Machine-learning estimates, not calculations

surrogate r2SCAN+rVV10 gives Fm-3m TiN(100) on Fm-3m ZrB12(110) an ideal work of separation of 2.31 J/m². surrogate r2SCAN+rVV10 gives Fm-3m Au(111) on Cmcm FeAl6(001) an ideal work of separation of 2.77 J/m². surrogate r2SCAN+rVV10 predicts that I41/a CaWO4(112) on R-3m Bi2Te3(0001) has an ideal work of separation of 0.28 J/m². surrogate r2SCAN+rVV10 predicts that a PdHg(101)/Sr2Sn(001) stack (remark: this method failed a lab check: work of separation) has an ideal work of separation of 1.45 J/m².